Surrogate-model predictions (not first-principles results):

Calculations on the ZrRuSi/4H-SiC(000-1) interface with ML-r2SCAN meta-GGA yield an interface energy of 1.70 J/m². Calculations on amorphous SiO2/HfO2 with an oxide layer of 75% Pb and 25% Sc with ML-r2SCAN meta-GGA (remark: a learned potential made the glass; this method failed a lab check; the HfO2 is largely crystalline) yield a threshold shift of -0.758 V.